Surrogate-model predictions

estimated HSE06 run on m-zirconium dioxide, tin-sodium pair (Sn_Zr–Na_i) finished: binding energy (positive if they attract) (Sn_Zr(-2) + Na_i(+1) → Sn_Zr–Na_i(-1)) = 0.65 eV
ML-estimated HSE06 run on sapphire (aluminum oxide), phosphorus-vacancy pair (P_Al–V_Al) (remark: shallow levels aren't counted) finished: transition level above valence band (-3/-5) = 7.02 eV
surrogate HSE06 run on α-gallium(III) nitride, tungsten-sodium pair (W_Ga–Na_i) finished: binding energy (positive if they attract) (W_Ga(+2) + Na_i(+1) → W_Ga–Na_i(+3)) = -0.83 eV
estimated r2SCAN run on GaP (F-43m), Y migration by the vacancy mechanism, zinc-blende, on Ga's site, paired with a vacancy of Ga, charge -3 finished: migration barrier = 2.27 eV
ML-predicted r2SCAN run on rutile germania, Fe_i migration, 1+ charge state finished: migration barrier = 0.33 eV
ML-estimated HSE06 run on cubic boron arsenide (F-43m), fluorine-lutetium pair (F_As–Lu_B) finished: binding energy (positive if they attract) (F_As(+1) + Lu_B(0) → F_As–Lu_B(+1)) = 1.91 eV
surrogate HSE06 run on 2H-MoS2 (P63/mmc), B on Mo's site next to F on S's site (remark: shallow levels aren't counted) finished: transition level above valence band (-1/-2) = 0.6 eV
surrogate HSE06 run on Si2N2O (Cmc21), Al on Si's site next to Ta on Si's site (remark: shallow levels aren't counted) finished: transition level above valence band (-1/-2) = 5.44 eV